Surrogate-model predictions

wurtzite AlN, Si substituting for N in the first coordination shell of Sc substituting for Al; surrogate HSE06; binding energy (positive if they attract) (Sc_Al(0) + Si_N(+1) → Sc_Al–Si_N(+1)): 0.22 eV
B4 ZnO, germanium on the zinc site paired with a manganese interstitial; ML-estimated HSE06; binding energy (positive if they attract) (Fermi level at the valence band's top): -2.35 eV
HfO2 (space group Pca21), B-on-Hf substitution and a single Si atom replacing Hf on neighbouring sites; surrogate HSE06; equilibrium binding energy at the host's own trapped hole's level: 0.88 eV
wurtzite GaN (space group P63mc), Ca on Ga's site next to interstitial Mn; estimated HSE06; equilibrium binding energy at the valence band's top: 1.58 eV
crystalline InGaZnO4, with Ga and Zn ordered in rows, beryllium at a gallium site next to magnesium at a gallium site; estimated HSE06; binding energy (positive if they attract) (Be_Ga(0) + Mg_Ga(0) → Be_Ga–Mg_Ga(0)): 0.56 eV
diamond cubic Si (space group Fd-3m), Ge_Si-O_Si pair; estimated HSE06; pair binding energy at total charge 0: 0.45 eV
bixbyite In2O3, complex of Ga on the In site and an extra, interstitial Li atom; ML-HSE06; complex binding energy with E_F at the host's own trapped hole's level: 0.08 eV
α-quartz SiO2 (space group P3221), nearest-neighbor pair of the Si vacancy and Y replacing a Si atom; ML-predicted HSE06; binding energy of the neutral pair: 3.55 eV
α-Al2O3, F on the O site beside Ca at an Al site; estimated HSE06; binding energy (positive if they attract) (Ca_Al(-1) + F_O(-1) → Ca_Al–F_O(-2)): 0.55 eV
2H-MoS2 (space group P63/mmc), nearest-neighbour configuration of the La-on-Mo substitution and a vacant S site; ML-estimated HSE06; binding energy of the complex formed via La_Mo(+1) + v_S(0) → La_Mo–v_S(+1): 1.41 eV
β-Si3N4 (space group P63/m), B at a Si site paired with Ga replacing a N atom; estimated HSE06; binding energy (positive if they attract) (between neutral defects): 3.06 eV
monoclinic ZrO2, F_O-O_i complex; surrogate HSE06; reaction energy gain for F_O(+1) + O_i(-2) → F_O–O_i(-1): 1.12 eV
quartz-type GeO2, titanium on the germanium site paired with a nickel atom at an interstitial site; estimated HSE06; pair binding energy (Ti_Ge(0) + Ni_i(+2) → Ti_Ge–Ni_i(+2)): 0.24 eV
bulk hexagonal BN, tantalum atom occupying a boron site beside selenium replacing a nitrogen atom; surrogate HSE06; fixed-charge binding energy (q = +2): -0.29 eV
4H-SiC, Mg on the Si site next to a Li_i interstitial; surrogate HSE06; energy lowering upon pairing, Mg_Si(-1) + Li_i(+1) → Mg_Si–Li_i(0): 1.16 eV
germanium, one Be atom in an interstitial position paired with an interstitial Cr atom at nearest-neighbour distance; ML-predicted HSE06; stabilization energy of the pair in Be_i(+1) + Cr_i(+1) → Be_i–Cr_i(+2): 0.83 eV
monoclinic Ga2O3, Y atom occupying a Ga site next to an O interstitial; ML-HSE06; binding energy associated with Y_Ga(0) + O_i(-2) → Y_Ga–O_i(-2): 1.04 eV
rhombohedral LaAlO3 (space group R-3c), substitutional Sc on the Al sublattice beside F substituting for O; ML-HSE06; binding energy of the +1 complex: 0.15 eV
zinc-blende CdTe, complex of an As atom occupying a Te site and a N atom occupying a Te site; ML-predicted HSE06; binding energy (positive if they attract) (Fermi level at mid-gap): -0.17 eV
hafnon, HfSiO4, P on Si's site next to Sn on Si's site; surrogate HSE06; pair binding energy at total charge -5: -0.93 eV
hexagonal La2O3, C on O's site next to Li on La's site; ML-HSE06; neutral-state association energy: 5.32 eV
2H-WSe2, substitutional Zr on the W sublattice next to Zr at a W site; ML-HSE06; binding energy (positive if they attract) (Zr_W(-2) + Zr_W(-1) → Zr_W–Zr_W(-3)): -0.65 eV
HfZrO4 (space group Pc), Cu on Hf's site next to interstitial Na, an ordered alloy; ML-predicted HSE06; binding energy (positive if they attract) (Fermi level at the conduction band's bottom): 0.98 eV
SiGe, ordered as zinc blende (the real alloy is random), C_Si-Cu_i complex; ML-HSE06; binding energy (positive if they attract) (between neutral defects): 0.44 eV
rock-salt MgO, nearest-neighbor pair of a Cu atom at an interstitial site and Sc on the Mg site; estimated HSE06; fixed-charge binding energy for Sc_Mg(+1) + Cu_i(+2) → Sc_Mg–Cu_i(+3): -0.87 eV
ZnTe (space group F-43m), first-neighbour pair formed by P at a site normally held by Te and a single Si atom replacing Zn; estimated HSE06; binding energy of the complex formed via P_Te(-1) + Si_Zn(+2) → P_Te–Si_Zn(+1): 1.03 eV
cubic diamond (C), H_i-Li_i pair; ML-estimated HSE06; binding energy (positive if they attract) (Fermi level at mid-gap): 1.81 eV
zinc-blende ZnSe, F atom at an interstitial site beside substitutional S on the Se sublattice; ML-predicted HSE06; binding energy (positive if they attract) (S_Se(0) + F_i(+1) → S_Se–F_i(+1)): 0.32 eV